Crystal, Functional, Density [g/cm³]
silicon aluminum strontium oxynitride glass (Si0.59Al0.33Sr0.08O1.504N0.167), an ML model of a learned potential, 2.7